Output of a DFT surrogate (not calculations):

Calculations on the Y (0001)/Sr-terminated orthorhombic perovskite-structured SrZrO₃ (010) interface with ML-r2SCAN+rVV10 with HSE06 band edges yield a Schottky barrier to the conduction band of 0.63 eV.

With ML-r2SCAN+rVV10, we obtain for the Zr (0001)/zircon-structured HfSiO₄ (100) interface (remark: this method failed a lab check) an ideal work of separation (W_sep) of 1.74 J/m^2.